ML estimates for materials that may not exist

[ML-r2SCAN meta-GGA] Sr2AlN2I (P2/m): band strength A of the most intense IR absorption = 1047 km/mol
[ML-r²SCAN and HSE06] Rb8NiO6 (P-1): band strength A of the most intense IR absorption = 1039 km/mol